Surrogate-model predictions

| Compound | Method | Remark | Result |
|---|---|---|---|
| hexagonal Zr<sub>5</sub>Si<sub>3</sub>(10-10)/fcc Rh(110) interface | ML-predicted r²SCAN+rVV10 | - | work per unit area to separate the interface into two free surfaces 5.23 J/m2 |
| orthorhombic Pd<sub>7</sub>Se<sub>4</sub>(010)/tetragonal CoPt(101) interface | ML-predicted r²SCAN+rVV10 | - | work per unit area to separate the interface into two free surfaces 2.48 J/m2 |
| Bi(0001) on HfGeO4(001) (scheelite structure) | ML-predicted r²SCAN+rVV10 | this method failed a lab check: a work of adhesion's change between two substrates | reversible work per unit area to separate the interface into two free surfaces 0.28 J/m2 |
| Immm Nb3B4(101) on I4/mmm In(110) | ML-predicted r²SCAN+rVV10 | - | work per unit area to separate the interface into two free surfaces 2.59 J/m2 |
| orthorhombic Bi<sub>2</sub>TeO<sub>6</sub>(110)/rhombohedral NiCl<sub>2</sub>(0001) interface | ML-predicted r²SCAN+rVV10 | - | work per unit area to separate the interface into two free surfaces 0.26 J/m2 |
| cubic ZnGa<sub>2</sub>O<sub>4</sub>(110)/antifluorite K<sub>2</sub>Te(110) interface | ML-predicted r²SCAN+rVV10 | - | work per unit area to separate the interface into two free surfaces 0.93 J/m2 |
| Sn(100)/fluorite-structured NiSi<sub>2</sub>(110) interface | ML-predicted r²SCAN+rVV10 | this method has passed no lab check, and failed one on pairs that react | reversible work per unit area to separate the interface into two free surfaces 1.29 J/m2 |
| tetragonal YSi<sub>2</sub>(001)/hexagonal Ru(10-10) interface | ML-predicted r²SCAN+rVV10 | - | work per unit area to separate the interface into two free surfaces 4.68 J/m2 |